Estimated by a model fitted to DFT

Formula & Theory & Remark & W_sep [J/m²] \\
\hline
tetragonal SrHCl (001) with a tetragonal V3S (100) overlayer & ML-estimated r²SCAN+rVV10 & this method failed a lab check: work of separation & 0.77 \\
orthorhombic RuSb2 (110) with a hexagonal NbSe2 (0001) overlayer & ML-estimated r²SCAN+rVV10 & this method failed a lab check: work of separation & 0.53 \\
cubic VTc (100) with a cubic LaS (100) overlayer & ML-estimated r²SCAN+rVV10 & - & 2.5 \\
rhombohedral SrNiF6 (11-20) with an orthorhombic Ag2SiO3 (010) overlayer & ML-estimated r²SCAN+rVV10 & - & 0.7 \\
cubic ZrC (100) with a cubic Co2FeAl (111) overlayer & ML-estimated r²SCAN+rVV10 & - & 3.49 \\
cubic HoTl (110) with a cubic InTe (100) overlayer & ML-estimated r²SCAN+rVV10 & - & 1.32 \\
cubic SrHg (110) with a hexagonal MoN (10-10) overlayer & ML-estimated r²SCAN+rVV10 & - & 2.25 \\
R-3m CuRhO2(10-14) on P42/mnm MgF2(100) & ML-estimated r²SCAN+rVV10 & - & 1.13 \\
hexagonal CuAlO2 (10-10) with a tetragonal NdOCl (001) overlayer & ML-estimated r²SCAN+rVV10 & - & 0.31 \\
tetragonal CuInSe2 (101) with a tetragonal MnO2 (110) overlayer & ML-estimated r²SCAN+rVV10 & - & 1.17 \\
tetragonal TbPO4 (110) with a hexagonal Pt2B (10-10) overlayer & ML-estimated r²SCAN+rVV10 & this method failed a lab check: work of separation & 1.11 \\
tetragonal Ca4Bi2O (001) with an orthorhombic VB (010) overlayer & ML-estimated r²SCAN+rVV10 & this method failed a lab check: work of separation & 1.54 \\